ML-r2SCAN+rVV10 gives amorphous Ba77La23 oxide (remark: a learned potential made the glass) an average distance between bonded atoms of 2.605 Å.
ML-r2SCAN+rVV10 gives a-Hf₀.₆₁Lu₀.₃Si₀.₀₉O₀.₇₄N₀.₇₄ (remark: a learned potential made the glass) an average distance between bonded atoms of 2.149 Å.